Machine-learned estimates follow: all values approximate what the named method would give, and none is a calculation or measurement. Some random noise has been added.

Here the interstitial trapping energy for the Mn interstitial held at a cluster of one C substituted next to a vacancy in Ge (Fd-3m) (remark: all defects neutral) is given by surrogate HSE06 as 4.2 eV.
Result for Ge (Fd-3m) containing the Fe interstitial attached to the vacancy-centred P4V cluster (remark: all defects neutral), surrogate HSE06 level, incremental interstitial binding energy: 4.1 eV.
With surrogate r2SCAN, the segregation energy per atom (most stable interface position minus a position inside the semiconductor) for a single Zn interstitial at the plane of contact between TaSi2 and Ge(111) (remark: an idealized interface) is -2.18 eV.
In surrogate r2SCAN, the segregation energy (minimum dopant energy over interface sites minus its energy within the semiconductor) associated with the Al_i defect at the junction of FeCo2Si and Si(110) (remark: an idealized interface) is -3.62 eV.
